Machine-learning estimates (not first-principles results)

Calculations on a (11-20)-oriented surface of Hf3K2O8 (space group P6_3mc) (from the bulk band edges) with ML-HSE06 yield an ionization energy of 5.62 eV.
Calculations on the (103) surface of Rb2BeSiSe4 (space group Fddd) (from the bulk band edges) with ML-HSE06 yield an ionization energy of 5.28 eV.
With ML-r²SCAN+U, we obtain for the (010) surface of K2Cu(SO4)2·6H2O (space group P21/c) (from the bulk band edges) an ionization energy of 6.12 eV.
Calculations on a (0001)-oriented surface of Cu2FeInO16P2V2 (space group R3) (from the bulk band edges) with ML-HSE06 yield an ionization energy of 8.94 eV.
With ML-r²SCAN+rVV10, we obtain for the (100) surface of MgHg2Cd2Te5 (space group I-4m2) (from the bulk band edges) an ionization energy of 5.33 eV.
Calculations on the (021) surface of SrSiN2 (space group Cmce) (from the bulk band edges) with ML-r2SCAN yield an ionization energy of 3.66 eV.
With ML-HSE06, we obtain for the (203) surface of GeS (space group Pnma) (from the bulk band edges) an ionization energy of 5.41 eV.
Calculations on a (001)-oriented surface of NaO8RuS2 (space group C2/m) (from the bulk band edges) with ML-r2SCAN yield an ionization energy of 4.40 eV.
Calculations on a (10-14)-oriented surface of LaBO3 (lanthanum borate) (space group R-3c) (from the bulk band edges) with ML-r2SCAN yield an ionization energy of 6.27 eV.
Calculations on a (100)-oriented surface of ClErS (space group P4/nmm) (from the bulk band edges) with ML-HSE06 (remark: 4f levels left out) yield an ionization energy of 6.54 eV.
Calculations on a (10-17)-oriented surface of Bi2Pb4S7 (space group R-3m) (from the bulk band edges) with ML-r²SCAN+rVV10 yield an ionization energy of 4.91 eV.
Calculations on a (100)-oriented surface of AgBa8P5 (space group I-4) (from the bulk band edges) with ML-HSE06 yield an ionization energy of 3.04 eV.
Calculations on a (100)-oriented surface of KO8S2V (space group C2/m) (from the bulk band edges) with ML-HSE06 yield an ionization energy of 8.55 eV.
With ML-r²SCAN+rVV10, we obtain for a (12-32)-oriented surface of Br9Cl6Cs5Pb5 (space group R-3c) (from the bulk band edges) an ionization energy of 5.94 eV.
With ML-HSE06, we obtain for a (001)-oriented surface of Ba16N8O24P7Ta (space group Cm) (from the bulk band edges) an ionization energy of 3.37 eV.
Calculations on a (010)-oriented surface of CrO2Sr (space group Cmcm) (from the bulk band edges) with ML-HSE06 yield an ionization energy of 3.12 eV.